At the ML-r2SCAN meta-GGA level, hexagonal BaRh<sub>3</sub>Sn<sub>2</sub> (space group #183) shows a highest plasma frequency of 6.63 eV.
According to ML-r2SCAN meta-GGA, BaCaIr2Si2 (space group P4mm) has a highest plasma frequency of 3.19 eV.
According to ML-r2SCAN meta-GGA, tetragonal Mn<sub>4</sub>AlSi<sub>3</sub> (space group #139) has a highest plasma frequency of 3.43 eV.
According to ML-r2SCAN+rVV10, hexagonal SrCuAs (space group #187) has a highest plasma frequency of 1.54 eV.
According to ML-r2SCAN meta-GGA, Ti2FeGa3 (space group P63/mmc) has a highest plasma frequency of 2.39 eV.
According to ML-r2SCAN meta-GGA, hexagonal TaIrGa (space group #189) has a highest plasma frequency of 4.70 eV.
According to ML-r2SCAN meta-GGA, rhombohedral Sr<sub>6</sub>Mg<sub>7</sub> (space group #166) has a highest plasma frequency of 3.37 eV.
According to ML-r2SCAN meta-GGA, rhombohedral Nb<sub>5</sub>Cu<sub>2</sub>C<sub>3</sub> (space group #166) has a highest plasma frequency of 3.61 eV.
According to ML-r2SCAN meta-GGA, W2Cr3B4 (space group P21/c) has a highest plasma frequency of 3.48 eV.
At the ML-r2SCAN meta-GGA level, tetragonal InFeAl<sub>5</sub> (space group #123) shows a highest plasma frequency of 3.68 eV.
At the ML-r2SCAN meta-GGA level, monoclinic Zr<sub>2</sub>CoSi<sub>2</sub>Ni (space group #6) shows a highest plasma frequency of 2.22 eV.
According to ML-r2SCAN meta-GGA, rhombohedral CaPtZn<sub>4</sub>Ge<sub>2</sub> (space group #166) has a highest plasma frequency of 4.95 eV.
At the ML-r2SCAN meta-GGA level, tetragonal LaZn<sub>2</sub>Ge<sub>2</sub> (space group #129) shows a highest plasma frequency of 5.85 eV.
At the ML-r2SCAN meta-GGA level, tetragonal LaRh<sub>2</sub>CaP (space group #129) shows a highest plasma frequency of 2.86 eV.
At the ML-r2SCAN meta-GGA level, tetragonal CaRh<sub>2</sub>As<sub>2</sub> (space group #139) shows a highest plasma frequency of 3.75 eV.
According to ML-r2SCAN meta-GGA, tetragonal BaPdCuGe<sub>2</sub> (space group #99) has a highest plasma frequency of 5.47 eV.
At the ML-r2SCAN meta-GGA level, hexagonal PtZn<sub>15</sub> (space group #187) shows a highest plasma frequency of 7.18 eV.
According to ML-r2SCAN meta-GGA, rhombohedral NbV<sub>2</sub>W<sub>2</sub> (space group #166) has a highest plasma frequency of 5.72 eV.
At the ML-r2SCAN meta-GGA level, orthorhombic Fe<sub>3</sub>Co<sub>2</sub>In<sub>7</sub> (space group #65) shows a highest plasma frequency of 2.95 eV.
According to ML-r2SCAN meta-GGA, monoclinic Rh<sub>2</sub>Au<sub>3</sub>Sn<sub>2</sub> (space group #12) has a highest plasma frequency of 5.73 eV.
According to ML-r2SCAN meta-GGA, Hf5Mg3GaNiRu5 (space group P312) has a highest plasma frequency of 3.04 eV.
At the ML-r2SCAN meta-GGA level, orthorhombic V<sub>2</sub>SnW<sub>5</sub> (space group #71) shows a highest plasma frequency of 4.25 eV.
At the ML-r2SCAN meta-GGA level, tetragonal Ca<sub>2</sub>YSc<sub>3</sub>Al<sub>12</sub> (space group #141) shows a highest plasma frequency of 3.74 eV.
At the ML-r2SCAN meta-GGA level, TaTiSe (space group P3m1) shows a highest plasma frequency of 4.23 eV.